Surrogate-model predictions

a hexagonal NbN(10$\bar{1}$1)/tetragonal SrMoO$_{4}$(001) stack was studied in ML-estimated r2SCAN+rVV10 (remark: this method failed a lab check: work of separation), where its ideal work of separation (W$_{sep}$) equals 2.35 J/m2.
an orthorhombic CrB(111)/hexagonal Mo$_{2}$GaC(0001) stack was studied in ML-estimated r2SCAN+rVV10, where its ideal work of separation (W$_{sep}$) equals 5.73 J/m2.
Within ML-estimated r2SCAN+rVV10, a bcc W(110)/tetragonal MnIr(101) stack is found to have an ideal work of separation (W$_{sep}$) of 4.99 J/m2.
Within ML-estimated r2SCAN+rVV10, a hexagonal WS$_{2}$(0001)/rhombohedral RbSmO$_{2}$(0001) stack is found to have an ideal work of separation (W$_{sep}$) of 0.27 J/m2.
Fm-3m Rh(110) on Im-3m W(100) was studied in ML-estimated r2SCAN+rVV10, where its ideal work of separation (W$_{sep}$) equals 5.94 J/m2.
Within ML-estimated r2SCAN+rVV10, Fm-3m NdTe(100) on R-3m SnSb2Te4(0001) (remark: this method failed a lab check: work of separation) is found to have an ideal work of separation (W$_{sep}$) of 0.63 J/m2.
Within ML-estimated r2SCAN+rVV10, a cubic CdSe(110)/cubic K$_{2}$Se(110) stack is found to have an ideal work of separation (W$_{sep}$) of 0.57 J/m2.
a tetragonal CuAl$_{2}$(110)/CsCl-type TbZn(110) stack was studied in ML-estimated r2SCAN+rVV10, where its ideal work of separation (W$_{sep}$) equals 2.33 J/m2.
Within ML-estimated r2SCAN+rVV10, a tetragonal NbAs(001)/orthorhombic SrNb$_{6}$O$_{16}$(010) stack (remark: this method failed a lab check: work of separation) is found to have an ideal work of separation (W$_{sep}$) of 2.91 J/m2.
a tetragonal RbN$_{3}$(001)/tetragonal HgCdTe$_{2}$(001) [zincblende (100)] stack was studied in ML-estimated r2SCAN+rVV10, where its ideal work of separation (W$_{sep}$) equals 0.32 J/m2.
an orthorhombic Mo$_{2}$C(010)/rhombohedral CaMgC$_{2}$O$_{6}$(10$\bar{1}$4) stack was studied in ML-estimated r2SCAN+rVV10 (remark: this method failed a lab check: work of separation), where its ideal work of separation (W$_{sep}$) equals 1.21 J/m2.
Within ML-estimated r2SCAN+rVV10, a tetragonal BaSrTi$_{2}$O$_{6}$(100) [perovskite (110)]/cubic AlAs(110) stack is found to have an ideal work of separation (W$_{sep}$) of 1.61 J/m2.
a 413 MAX phase AlTi$_{4}$N$_{3}$(0001)/hexagonal PdTe(0001) stack was studied in ML-estimated r2SCAN+rVV10, where its ideal work of separation (W$_{sep}$) equals 3.62 J/m2.
Within ML-estimated r2SCAN+rVV10, a B$_{27}$-TiB(101)/α-Mg$_{3}$Sb$_{2}$(0001) stack (remark: this method failed a lab check: work of separation) is found to have an ideal work of separation (W$_{sep}$) of 2.47 J/m2.
Within ML-estimated r2SCAN+rVV10, a half-Heusler ZrCoBi(100)/tetragonal K$_{2}$UO$_{4}$(001) stack is found to have an ideal work of separation (W$_{sep}$) of 0.98 J/m2.
Within ML-estimated r2SCAN+rVV10, a tetragonal Ta$_{2}$Si(112)/trigonal BaMg$_{2}$As$_{2}$(0001) stack (remark: this method failed a lab check: work of separation) is found to have an ideal work of separation (W$_{sep}$) of 1.76 J/m2.